# ML estimates

ZrRhCuSn (space group F-43m); ML-DFT-r2SCAN; enthalpy of formation -0.55 eV atom⁻¹